Surrogate-model predictions

{"compound": "monoclinic ZrO2", "system": "aluminum in place of one zirconium atom beside silver at a zirconium site", "method": "surrogate HSE06", "binding energy for E_F pinned at the host's own trapped hole's level [eV]": 0.62}
{"compound": "monoclinic HfO2", "space_group": "P21/c", "system": "Fe on Hf's site next to Na on Hf's site", "method": "ML-predicted HSE06", "charge-conserving binding energy for Fe_Hf(-1) + Na_Hf(-3) → Fe_Hf–Na_Hf(-4) [eV]": -0.42}
{"compound": "α-quartz SiO2", "space_group": "P3221", "system": "nearest-neighbor pair of a H_i interstitial and substitutional I on the O sublattice", "method": "ML-HSE06", "complex binding energy with E_F at the conduction band's bottom [eV]": 0.75}
{"compound": "ZB GaAs", "system": "one Mg atom in place of a host Ga atom and substitutional Ti on the Ga site side by side", "method": "surrogate HSE06", "binding energy for E_F pinned at mid-gap [eV]": 0.34}
{"compound": "C", "space_group": "Fd-3m", "system": "substitutional Cr on the C sublattice paired with substitutional Mg on the C sublattice", "method": "ML-HSE06", "remark": "shallow levels aren't counted", "transition level above valence band (+2/+1) [eV]": 0.43}
{"compound": "SiC", "system": "Ta_i in the +5 charge state, 4H", "method": "surrogate HSE06", "diffusion barrier [eV]": 2.08}
{"compound": "α-Al2O3", "system": "nearest-neighbour pair of Si substituting for O and one La atom in place of a host Al atom", "method": "surrogate HSE06", "remark": "shallow levels aren't counted", "+4/+2 thermodynamic level (from VBM) [eV]": 2.49}
{"compound": "orthorhombic YF3", "system": "Ta in interstitial configuration carrying total charge +5", "method": "estimated r2SCAN", "activation energy for migration [eV]": 2.64}
{"compound": "rhombohedral LaAlO3", "system": "nearest-neighbor pair of phosphorus in place of one lanthanum atom and a magnesium atom occupying a lanthanum site", "method": "ML-predicted HSE06", "remark": "shallow levels aren't counted", "position of the +1/-1 level above the VBM [eV]": 3.31}
{"compound": "zinc-blende SiGe", "space_group": "F-43m", "system": "nearest-neighbor pair of a N interstitial and Al on the Ge site, an ordered alloy", "method": "estimated HSE06", "remark": "shallow levels aren't counted", "E(-1/-2) − E_VBM [eV]": 1.04}
{"compound": "HfZrO4", "space_group": "Pc", "system": "Ca substituting for Hf next to a Mn atom occupying a Hf site, an ordered alloy", "method": "ML-predicted HSE06", "binding energy at E_F = mid-gap [eV]": -0.12}
{"compound": "bixbyite In2O3", "space_group": "Ia-3", "system": "Nb on In's site next to Zn on In's site", "method": "ML-predicted HSE06", "remark": "shallow levels aren't counted", "ε(+2/+1) − E_V [eV]": 0.19}
{"compound": "cubic BN", "system": "Pt(i) with charge +2", "method": "surrogate HSE06", "activation energy for migration [eV]": 2.5}
{"compound": "rutile GeO2", "space_group": "P42/mnm", "system": "complex of I on the O site and Mg at a Ge site", "method": "ML-predicted HSE06", "reaction energy gain for I_O(+1) + Mg_Ge(-2) → I_O–Mg_Ge(-1) [eV]": 1.44}
{"compound": "B3 AlAs", "system": "nearest-neighbour configuration of the K_i defect and an extra Cr atom between lattice sites", "method": "ML-HSE06", "binding energy evaluated at mid-gap [eV]": -0.09}
{"compound": "β-Si3N4", "system": "Ge on Si's site next to interstitial Na", "method": "ML-predicted HSE06", "binding energy associated with Ge_Si(-2) + Na_i(+1) → Ge_Si–Na_i(-1) [eV]": 2.02}